Learned estimates of DFT results:

Calculations on C on Sb's site in Sr4Sb2O [I4/mmm] with ML-r²SCAN+rVV10 with HSE06 band edges (remark: further charges may be stable) yield an acceptor ionization energy (0/-1) of 0.8 eV. With ML-r²SCAN with HSE06's shift, we obtain for Al$_{12.7}$Si$_{11.2}$La$_{10.8}$Zr$_{2.6}$O$_{62.8}$ glass (remark: a learned potential made the glass; this method failed a lab check) an estimated optical band gap E$_g$ from the Tauc plot of 6.1 eV. With ML-r²SCAN+rVV10, we obtain for BeF$_2$(10$\bar{1}$0) [P3$_1$21] deposited on Ru(10$\bar{1}$1) [P6$_3$/mmc] (remark: this method failed a lab check) an ideal work of separation of 1.3 J/m^2. With ML-DFT-r2SCAN, we obtain for the (010) facet of NaBiW$_2$O$_8$ [P$\bar{1}$, no. 2] (from the bulk band edges) an IP of 6.3 eV.